Estimated by a model fitted to DFT

alpha-quartz germanium dioxide [P3121, #152], Fe in an interstitial position complexed with Ca on the Ge site by ML-predicted HSE06 => binding energy (positive if they attract) (Ca_Ge(0) + Fe_i(+1) → Ca_Ge–Fe_i(+1)) 2.65 eV